Values estimated by a neural network for known or invented materials (not first-principles results):

ML-r2SCAN run on amorphous SiO2/HfO2 gate stack with 50% Lu–50% Eu oxide dipole layer (remark: a learned potential made the glass; this method failed a lab check; the HfO2 is largely crystalline) finished: threshold-voltage change (ΔV_TH) = -0.349 V
ML-r2SCAN+rVV10 run on Cs14Pd7PtSe15 (space group Immm) finished: predicted band gap = 0.75 eV